Machine-learning estimates.

At the ML-r²SCAN+rVV10 level, amorphous Co57Zr43 oxide (remark: a learned potential made the glass) shows a formation energy of -2.7 eV atom⁻¹. At the ML-r²SCAN+rVV10 level, amorphous Mo56In31W13 oxide (remark: a learned potential made the glass) shows a formation energy of -2.2 eV atom⁻¹.